{"compound": "Hg2HfSe3S", "space_group": "Immm", "method": "ML-r2SCAN+rVV10", "remark": "without LO-TO splitting", "top optical phonon [cm⁻¹]": 311}
{"compound": "Sr2AlMoO6", "space_group": "P-1", "method": "ML-r2SCAN+U", "hole mass [m_e]": 4.3}